ML-r²SCAN gives a pair of Cu_Ni and Ni_Cu antisite defects in YNi₂Cu₄ (I4/mmm) (charge: 0) an energy to exchange two nearby atoms of -0.01 eV.
ML-r2SCAN with HSE06 band edges predicts that the point defect Hᵢ in Na₃AgO₂ (Ibam) (remark: further charges may be stable) has a transition level above valence band (+1/0) of 1.51 eV.
ML-r²SCAN predicts that BaP2TeO8 (R32) has a mean electron effective mass of 2.9 electron masses.
ML-r²SCAN predicts that the (312) facet of Nb₅Al₅Rh₇ (I4mm) has a work function of 4.37 eV.
ML-r2SCAN+rVV10 with HSE06 band edges predicts that Pm-3n W(111) on P-3m1 SnSe2(0001) (remark: this method failed a lab check) has an electron barrier of 0.22 eV.
ML-HSE06 + SOC gives an AlₓGa₁₋ₓSb (x = 0.75)/In₀.₄₃₇₅Ga₀.₅₆₂₅As₀.₂₅Sb₀.₇₅ heterostructure (substrate: InP(001)) (remark: this method failed a lab check) a hole barrier from the first layer into the second of -0.26 eV.
ML-r²SCAN gives Pa₃NpN₇ (Cmcm) (remark: without LO-TO splitting) a highest zone-center phonon frequency of 741 cm⁻¹.
ML-HSE06 gives Np₃MoSe₈Cl₄O₄ (P2₁) a predicted band gap of 1.25 eV.
ML-r2SCAN+rVV10 predicts that R-3m Sb2Te3(0001) on I-42d AgInS2(103), fit 3 (remark: this method failed a lab check) has a work of separation of 0.33 J/m².
ML-r2SCAN+rVV10 gives monolayer MoSSe (Se side down) on Au(111) a unrelaxed work of separation of 0.63 J/m².
ML-r²SCAN predicts that C₂TiSiO₈ (I4̄) has an electronic permittivity of 2.93.
ML-r²SCAN predicts that Y₂BiPmS₆ (R3̄) (remark: without LO-TO splitting) has a highest zone-center phonon frequency of 318 cm⁻¹.
ML-r2SCAN with hybrid band edges predicts that the a-Hf₀.₈Al₀.₂O₁.₉/GaAs heterojunction (remark: a learned potential made the glass; this method failed a lab check) has an electron barrier of 2.18 eV.
ML-r2SCAN and r2SCAN+rVV10 gives KInTe2 (I4/mcm) a static dielectric constant of 10.5.
ML-r²SCAN predicts that amorphous SiO2/HfO2 with an oxide layer of 75% Ag and 25% Ca (remark: a learned potential made the glass; this method failed a lab check; the HfO2 is largely crystalline) has a threshold shift of -0.977 V.
an ML model of an optimally tuned hybrid with spin-orbit coupling predicts that Sr₂Ta₆PbO₁₈ (R3̄m) has a predicted band gap of 4.52 eV.
ML-r²SCAN predicts that La₄Y₂CuGe (Cmme) has a predicted band gap of 0.00 eV.
ML-r²SCAN gives barium zinc orthosilicate (Cm) (remark: without LO-TO splitting) a highest zone-center phonon frequency of 967 cm⁻¹.
ML-r2SCAN+rVV10 gives glassy 76Al₂O₃–24La₂O₃ (mol%) (remark: a learned potential made the glass) a formation energy of -3.38 eV/atom.
ML-r²SCAN gives largely disordered Al₃Hf in contact with a-Al₂O₃, with 7 O/nm² at the interface (remark: a learned potential made the glass; this method failed a lab check) an effective work function of 3.33 eV.
ML-r2SCAN with HSE06 band edges gives ZrNi on GaAs(001) (remark: this method failed a lab check) an electron barrier of 0.50 eV.
ML-r2SCAN+rVV10 gives K₂Sr₄NAsO₂ (Cmcm) a predicted band gap of 0.81 eV.
ML-r²SCAN predicts that Nb₅W₄Zr (P4/mmm) has a formation energy of 0.01 eV per atom.
ML-HSE06 + SOC predicts that CdS0.75Te0.25/Zn0.1875Cd0.1875Mg0.625S0.3125Se0.6875 on InP(001) (remark: this method failed a lab check) has an electron barrier from the first layer into the second of 0.80 eV.
ML-r2SCAN, quasi-harmonic to first order gives magnesium tetraboride (P4/mbm) a mean linear thermal expansion at 300 K by r2SCAN of 6.3 10⁻⁶/K.
an ML model of the study of adsorption in HSE06+D4 (starting from r2SCAN's structures) gives the (001) facet of NiIr₂Pt (I4̄m2) an adsorption energy of O by HSE06+D4 of 0.50 eV.
ML-r2SCAN+rVV10 gives Ti₄Ge₇TcF₃₂ (Pm) a formation energy of -2.83 eV per atom.
ML-r²SCAN gives Ba2CaH4Cl2 (P21) an electronic permittivity by r2SCAN of 3.48.
ML-r²SCAN gives NaBaScF6 (P-31c) a static dielectric constant of 7.6.
ML-r²SCAN predicts that ScTh₂NbO (P4/mmm) has a predicted band gap of 0.00 eV.
ML-r2SCAN with HSE06 band edges predicts that Mo₂B/ZnO(101̄0) (remark: this method failed a lab check) has an electron barrier of -0.04 eV.
ML-r2SCAN+rVV10 gives glassy Sb₁₉Si₉Se₇₂ (remark: a learned potential made the glass) a formation energy of -0.17 eV/atom.